ML-r²SCAN gives ZnTe(110) with a ScSi overlayer an interface energy E_int of 0.08 J/m2.